Estimated by a model fitted to DFT

wurtzite BeO, Be vacancy as a nearest neighbour of an interstitial Co atom
functional: ML-estimated HSE06
binding energy of the complex formed via v_Be(-2) + Co_i(+2) → v_Be–Co_i(0): 4.34 eV